Estimated by a model fitted to DFT

When hexagonal V2AlC (10-10)/cubic CsF (100) is calculated with estimated r2SCAN+rVV10 (remark: this method failed a lab check: work of separation), the interfacial work of separation is 0.4 J/m2. We ran estimated r2SCAN+rVV10 on tetragonal Cr5B3 (001)/trigonal Ni2In3 (0001) and found that its interfacial work of separation is 3.3 J/m2. When orthorhombic LaRh (111)/cubic LaS (100) is calculated with estimated r2SCAN+rVV10, the interfacial work of separation is 1.3 J/m2. We ran estimated r2SCAN+rVV10 on hexagonal Re (10-10)/trigonal GaPO4 (10-12) (remark: this method failed a lab check: work of separation) and found that its interfacial work of separation is 1.9 J/m2.